## trigonal ZrS2(0001) on a monoclinic ZrSe3(001) substrate
ML-r2SCAN+rVV10 with HSE06 band edges results
band offset VBM(ZrS2) − VBM(ZrSe3): -0.96 eV

## Al2GeS (space group I-42d), S vacancy defect (v_S), under the most favorable growth conditions for the defect
ML-r2SCAN with HSE06 band edges results
remark: further charges may be stable
defect formation energy E^f for a mid-gap Fermi level: 2.10 eV

## Zr2Mn2In (221) (space group Cmmm)
ML-DFT-r2SCAN results
E_vac − EF: 4.01 eV

## La2C2O (space group C2/c)
ML-DFT-r2SCAN results
formation energy from the elements: -1.42 eV atom⁻¹

## Pu3Zr3Nb2O17 (space group C2)
ML-DFT-r2SCAN results
remark: without LO-TO splitting
top zone-centre optical mode: 773 1/cm

## B3 MgO, Mg vacancy migration, path: the easiest
ML-r2SCAN+rVV10 on a learned potential's paths results
migration energy: 1.23 eV

## Li7SrGa (0001) (space group P3m1)
ML-DFT-r2SCAN results
energy of sulfur adsorption with the regularized-restored SCAN (r²SCAN) functional: -3.24 eV

## Li2Gd3Zr4BiO15 (space group P-3c1)
ML-DFT-HSE06 results
clamped-ion dielectric permittivity ε(∞): 4.36

## a-B12Co85Ga3
ML-DFT-r2SCAN results
remark: a learned potential made the glass
mass density (ρ): 8.59 g/cm3

## In0.75Ga0.25As0.8125Sb0.1875/InP0.75Sb0.25 on InP(001)
ML-HSE06 with spin–orbit coupling results
remark: this method failed a lab check
band offset VBM(In0.75Ga0.25As0.8125Sb0.1875) − VBM(InP0.75Sb0.25): 0.15 eV

## 63.6Nb$_2$O$_5$·12.1Sc$_2$O$_3$·11.2B$_2$O$_3$·13.1SiO$_2$ glass
ML-r2SCAN+rVV10 results
remark: a learned potential made the glass
Young's modulus: 70 GPa

## Hf2S5 (space group P-1)
ML-r2SCAN+rVV10 results
formation energy from the elements: -1.51 eV atom⁻¹

## Mg4Rh6CuAs6 (space group Im-3m)
ML-DFT-r2SCAN results
B0: 139 GPa

## non-crystalline Si0.49Sc0.45Ti0.06O1.775
ML-DFT-r2SCAN results
remark: a learned potential made the glass
formation energy E_f: -3.24 eV atom⁻¹

## Sc(SeO3)2 (space group P2_1/c)
ML-r2SCAN+U results
G: 20.1 GPa

## VPt3 on CdTe(001)
ML-DFT-r2SCAN results
specific interfacial energy: 0.86 J/m²